Estimates, from a fitted model

Columns: ML-estimated formation enthalpy [eV/atom]; ML-estimated atomic volume [Å³ per atom]
SiPt6S5, -0.47 17.00
PdSeO, -0.46 16.62
CeZr2O6, -3.73 12.50
TaTi2, -0.02 17.63
rhombohedral SiNi3Sb2 (R-3m, #166), -0.36 15.61
Rb3NdF6, -3.50 21.4
Be3BF9, -3.42 12.21
RbCdGeBr5, -1.14 33.1
Tm6Fe4Sb2As, -0.68 20.9
P2CSe2, 0.17 23.9
LaGa, -0.66 27.9
SrTlBO4, -2.28 13.39
orthorhombic AlRhSe3 (Pnma, #62), -0.75 20.0
Lu2N3, -1.49 13.00
PdGe3, -0.22 17.63
Ca0.62Fe0.38O, -2.58 12.87
MnCr2Te4, -0.43 24.8
K2RbErCl6, -2.44 32.0
Sm2MnN3, -1.42 13.59
Lu7C3, -0.51 21.2
Bi2Se2.25Te0.75, -0.26 29.8
N2H8MgF4, -1.47 7.92
Yb2Mg3Pb3O12, -2.32 12.60
Ni0.8Sb0.2, -0.17 12.34
YIn4Cu, -0.36 22.4
FeBrO, -1.25 18.41
SrBr2O6, -0.82 16.37
AsO, -1.04 17.43
CuSbS, -0.22 22.1
Cs6BaSrC8O18, -1.94 18.20
Fe2Pt, -0.15 13.63
Hg0.97Cd0.03Cl2, -0.79 27.7